Rough figures, taken from calculations and perturbed at random

Task: estimate the approximate HSE result for Sc on Hf's site next to Ta on Hf's site in HfO2 [Pca21].
Answer: pairing energy (energy cost of separating the pair) for neutral pair from neutral constituents 4.83 eV

Task: estimate the approximate HSE result for Mg on Zr's site next to Si on Zr's site in monoclinic ZrO2 [P21/c] (remark: the host may rearrange around Mg_Zr–Si_Zr(+1); a lower state of Mg_Zr–Si_Zr(+1) may be missing).
Answer: pairing energy (energy cost of separating the pair) for (Mg_Zr-Si_Zr)[+1] from Mg_Zr[0] + Si_Zr[+1] 0.88 eV